Surrogate-model predictions

Calculations on the tetragonal MgH2 (100)/tetragonal Sr4P2O (101) interface with estimated r2SCAN+rVV10 yield a work of separation of 0.78 J/m^2.